Estimates, from a fitted model

Columns: ML-estimated linear thermal expansion coefficient [10⁻⁶/K]; ML-estimated incompressibility [gigapascals]
Ge3Ru | 11.2 134
LiAlGeSe4 | 11.4 30.7
Ag0.98Lu0.02 | 18.8 103
H6S6C12 | 28.3 9.2
CdP | 11.0 66
Ti0.7Nb0.3 | 8.8 118
tetragonal In0.91Sn0.09 (I4/mmm) | 29.2 41.7
Tb(AgTe)3 | 15.8 44.3
Ca2PdO3 | 10.2 120
Sr5P3O12.025Cl0.975H0.025 | 15.4 80
Bi6Mo2O15 | 10.2 58
Hg3BrO | 24.8 35.5
Ti0.67Ce0.33O2 | 6.9 155
cubic InMoO (F-43m) | 9.8 139
NaCaAl2F9 | 13.6 71
tribarium dinitride (Ba3N2) | 16.0 36.7
Ba0.95Ca0.05LiF2.8O0.1 | 27.5 73
EuBi2P3 | 14.8 38.7
BCu2S | 12.6 107
Tm6OsBr2O10 | 9.7 111
SrTiGe2O7 | 5.8 100
Nb2InAl | 9.0 142
Ni0.9Cu0.1TeO4 | 8.1 155
Ga2SiO5 | 7.0 147